Estimates, from a fitted model

props['Sn<sub>0.1</sub>Ge<sub>0.9</sub>Se']['ML-estimated band gap'] = '0.12 eV'

props['Mn0.71Ge0.29Se']['ML-estimated band gap'] = '0.52 eV'